Values estimated by a neural network for materials that may not exist (not simulated directly):

When a-Hf0.65La0.35O1.614N0.14 is calculated with ML-r²SCAN+rVV10 (remark: a learned potential made the glass), the mass density (ρ) is 8.25 g/cm3.